Approximate values from a learned model for materials that may not exist (not simulated directly):

1. TiZr$_{2}$S$_{6}$ (Pna2$_{1}$): ML-r²SCAN and r²SCAN+rVV10 static k value 52
2. Ag$_{3}$Ga$_{3}$W$_{2}$O$_{12}$ (Fm$\bar{3}$m): ML-r²SCAN+U and HSE06 static k value 35
3. CaHfN2 (R-3m): ML-DFT-r2SCAN static k value 61
4. CaScMo2O8 (Fmmm): ML-r²SCAN+U, with HSE06's ε∞ static k value 23
5. ordered Ba$_{1.5}$Ca$_{0.5}$SnO$_{4}$ (Pnma): ML-r²SCAN and r²SCAN+rVV10 static k value 18
6. Na$_{2}$GeS$_{3}$ (Cmc2$_{1}$): ML-r²SCAN and r²SCAN+rVV10 static k value 7
7. LaTiTaO6 (Cm): ML-r²SCANh static k value 31
8. Mg6NbV3O16 (P4332): ML-DFT-r2SCAN static k value 10
9. Ca6Ti2Fe5As3O22 (P21): ML-r²SCAN+U and HSE06 static k value 19
10. lithium yttrium tetraphosphate (C2/c): ML-r²SCAN0 static k value 5.7
11. LiInW2O8 (P2/c): ML-DFT-HSE06 static k value 15
12. Li$_{2}$CdTe$_{2}$Se (R3m): ML-r²SCAN and r²SCAN+rVV10 static k value 10
13. Ba2FeTlO5 (Imma): ML-r²SCAN+U and HSE06 static k value 20
14. InMnBrCl$_{4}$ (Pnma): ML-HSEsol static k value 7
15. Na6PS5I (Cc): ML-DFT-r2SCAN static k value 8
16. Zn$_{9}$Ge$_{8}$Ta$_{2}$O$_{30}$ (R$\bar{3}$): ML-DFT-r2SCAN static k value 19
17. Cu2MgUSe3Te (C2/c): ML-DFT-r2SCAN static k value 18
18. AgU$_{2}$O$_{6}$ (P$\bar{1}$): ML-r²SCAN and HSE06 static k value 18
19. Na$_{2}$EuCl$_{4}$ (P2$_{1}$/c): ML-r²SCAN+U and HSE06 static k value 8
20. ordered Cs$_{0.5}$Rb$_{1.5}$AgP (Pm): ML-DFT-r2SCAN static k value 11
21. HgZr(BO$_{3}$)$_{2}$ (R$\bar{3}$): ML-DFT-r2SCAN static k value 17
22. CuZn$_{2}$F$_{5}$ (Cmcm): ML-r²SCAN and HSE06 static k value 8
23. SrCo2Se3 (Pm): ML-r²SCAN+rVV10 and PBEsol+U static k value 19
24. SrLuTiTaO$_{4}$N$_{2}$ (P2$_{1}$): ML-DFT-HSE06 static k value 61
25. HgBe$_{3}$Se$_{4}$ (P2/c): ML-DFT-r2SCAN static k value 11
26. orthorhombic neodymium gallium oxide: ML-PBEsol+U static k value 21
27. Pb4Sn3TiO12 (R3m): ML-DFT-HSE06 static k value 63
28. CsNaCaCl$_{3}$Br (Pnma): ML-DFT-r2SCAN static k value 7
29. TlDyS$_{2}$ (R$\bar{3}$): ML-r²SCAN+U+rVV10 and HSE06 static k value 20
30. AlCoF5 (C2/c): ML-r²SCAN+U and HSE06 static k value 6.0
31. CsYS2 (R-3m): ML-DFT-r2SCAN static k value 12
32. ZnIn$_{4}$As$_{2}$Se$_{4}$ (R3m): ML-DFT-r2SCAN static k value 12